Task: estimate the ML-DFT (r2SCAN) result for Mo3Cu (P6/mmm).
Answer: daylight through a 10 nm film 13 %